Calculated results with some random noise added

approximate HSE06 predicts that Nb on Hf's site next to Si on Hf's site in monoclinic HfO2 (P21/c) has an E<sub>bind</sub> (Nb<sub>Hf</sub><sup>-</sup> + Si<sub>Hf</sub><sup>-</sup> -> (Nb<sub>Hf</sub>–Si<sub>Hf</sub>)<sup>2-</sup>, > 0 is attractive) of -0.22 eV.